Surrogate-model predictions

At the surrogate r²SCAN+rVV10 level, a Fm$\bar{3}$m Rh(110)/Fm$\bar{3}$m KCl(110) junction (remark: this method failed a lab check: work of separation) shows a work of separation (WoS) of 0.66 J m-2.

At the surrogate r²SCAN+rVV10 level, a R$\bar{3}$m RbTmS$_2$(10$\bar{1}$4)/I4/mmm Th$_2$N$_2$Te(103) junction shows a work of separation (WoS) of 1.16 J m-2.

According to surrogate r²SCAN+rVV10, P-3m1 SrMg2Sb2(0001) on R-3m KYS2(0001) has a work of separation (WoS) of 0.25 J m-2.

At the surrogate r²SCAN+rVV10 level, a bcc Ta(110)/cubic K2PtCl6(110) stack (remark: this method failed a lab check: work of separation) shows a work of separation (WoS) of 2.12 J m-2.